Predictions of a model fitted to DFT (not calculations):

Ni3Co2O6 (C2/m) by ML-r²SCAN+U shifted to the HSE06 gap → refractive index at 589 nm 2.45
Sc2In2SnSe7 (P-1) by ML-r²SCAN shifted to the HSE06 gap+SOC → direct optical absorption coefficient α at λ = 589 nm 9.7 per μm
NaSr5Ir4O18 (P1) by ML-r2SCAN meta-GGA → mean acoustic wave velocity 2.59 km/s
Hf6Co9Si10 (P-3m1) by ML-r2SCAN meta-GGA → largest phonon DOS gap 26 cm^-1